{"compound": "orthorhombic Sr7Ca10As4Pd7Pt9", "space_group": "Amm2", "method": "ML-PBEsol + spin-orbit coupling", "electrical resistivity at 300 K [uOhm cm]": 46.3}
{"compound": "tetragonal PmMg2Ru4Ge4 (promethium magnesium ruthenium germanide)", "space_group": "P-4m2", "method": "ML-r²SCAN", "electrical resistivity at 300 K [uOhm cm]": 52}
{"compound": "Nb2NH", "space_group": "P3m1", "method": "ML-GGA-PBEsol", "electrical resistivity at 300 K [uOhm cm]": 18.3}
{"compound": "rhombohedral ordered La2AgIn0.5Al0.5", "space_group": "R3m", "method": "ML-r²SCAN", "electrical resistivity at 300 K [uOhm cm]": 148}
{"compound": "rhombohedral U3PW2N3", "space_group": "R-3m", "method": "ML-r²SCAN", "electrical resistivity at 300 K [uOhm cm]": 72}
{"compound": "tetragonal intermetallic Y2AuAl8", "space_group": "P4/mmm", "method": "ML-r²SCAN", "electrical resistivity at 300 K [uOhm cm]": 15.2}
{"compound": "orthorhombic MoRuIrB6 (molybdenum ruthenium iridium boride)", "space_group": "Ama2", "method": "ML-r²SCAN", "electrical resistivity at 300 K [uOhm cm]": 16.9}
{"compound": "orthorhombic intermetallic YAuGa4", "space_group": "Cmcm", "method": "ML-r²SCAN", "electrical resistivity at 300 K [uOhm cm]": 30.7}
{"compound": "hexagonal intermetallic Ti6Ga9CoNi2", "space_group": "P6_3/mmc", "method": "ML-GGA-PBEsol", "electrical resistivity at 300 K [uOhm cm]": 82}
{"compound": "Ti3AuN", "space_group": "Cmcm", "method": "ML-r²SCAN", "electrical resistivity at 300 K [uOhm cm]": 47}
{"compound": "orthorhombic Cr6Ge5 (chromium germanide)", "space_group": "Ibam", "method": "ML-r²SCAN", "electrical resistivity at 300 K [uOhm cm]": 175}
{"compound": "orthorhombic intermetallic Sr3Al2", "space_group": "Cmmm", "method": "ML-r²SCAN", "electrical resistivity at 300 K [uOhm cm]": 64}
{"compound": "hexagonal YC6 (yttrium carbide)", "space_group": "P6/mmm", "method": "ML-r²SCAN", "electrical resistivity at 300 K [uOhm cm]": 18.1}
{"compound": "orthorhombic Sc3P2S", "space_group": "Immm", "method": "ML-r²SCAN", "electrical resistivity at 300 K [uOhm cm]": 14.0}
{"compound": "rhombohedral ScNb2Fe12Co3Pd9", "space_group": "R-3m", "method": "ML-r²SCAN", "electrical resistivity at 300 K [uOhm cm]": 29.7}
{"compound": "orthorhombic YRhGa3Ge (yttrium rhodium gallium germanide)", "space_group": "Cmcm", "method": "ML-r²SCAN", "electrical resistivity at 300 K [uOhm cm]": 36.3}
{"compound": "Sc3Cl2", "space_group": "R-3m", "method": "ML-r²SCAN", "electrical resistivity at 300 K [uOhm cm]": 124}
{"compound": "monoclinic intermetallic Ba3Ga2Sn2Pt2", "space_group": "C2/m", "method": "ML-r²SCAN", "electrical resistivity at 300 K [uOhm cm]": 81}
{"compound": "YZnNi10Ge2", "space_group": "P-4m2", "method": "ML-r²SCAN", "electrical resistivity at 300 K [uOhm cm]": 28.6}
{"compound": "tetragonal intermetallic HfAl3", "space_group": "I4/m", "method": "ML-r²SCAN", "electrical resistivity at 300 K [uOhm cm]": 11.2}
{"compound": "NdRh3Si2", "space_group": "P6/mmm", "method": "ML-r²SCAN", "electrical resistivity at 300 K [uOhm cm]": 14.7}
{"compound": "monoclinic Zr2BSi2", "space_group": "C2/m", "method": "ML-r²SCAN", "electrical resistivity at 300 K [uOhm cm]": 23.4}
{"compound": "cubic CaPtAs (calcium platinum arsenide)", "space_group": "P2_13", "method": "ML-r²SCAN", "electrical resistivity at 300 K [uOhm cm]": 93}
{"compound": "TaMn3", "space_group": "Pma2", "method": "ML-r²SCAN", "electrical resistivity at 300 K [uOhm cm]": 128}